Within ML-DFT-r2SCAN, a-Fe-P-Ni (29 at.% P and 10 at.% Ni, balance Fe) (remark: a learned potential made the glass) is found to have an average coordination number of 12. Within ML-r2SCAN+rVV10, amorphous Ge28In5Se67 (remark: a learned potential made the glass) is found to have an average coordination number of 3. Within ML-r2SCAN+rVV10, melt-quenched amorphous H-Na-Mo-O (16 at.% Na, 11 at.% Mo and 10 at.% O, balance H, density 2.254 g/cm³) (remark: a learned potential made the glass; the potential biases the coordination) is found to have an average coordination number of 5. melt-quenched amorphous Ge-La-Se (28 at.% La and 27 at.% Se, balance Ge) was studied in ML-r2SCAN+rVV10 (remark: a learned potential made the glass), where its average coordination number equals 6. Within ML-r2SCAN+rVV10, melt-quenched amorphous Se-In-Si (36 at.% In and 25 at.% Si, balance Se) (remark: a learned potential made the glass) is found to have an average coordination number of 3. amorphous B57N32H11 at 1.821 g/cm³ was studied in ML-r2SCAN+rVV10 (remark: a learned potential made the glass; the potential biases the coordination), where its average coordination number equals 4. amorphous Si41N55H4 at 2.860 g/cm³ was studied in ML-r2SCAN+rVV10 (remark: a learned potential made the glass; the potential biases the coordination), where its average coordination number equals 3. Within ML-r2SCAN+rVV10, amorphous Si21Ag7Se63Te9 (remark: a learned potential made the glass) is found to have an average coordination number of 3.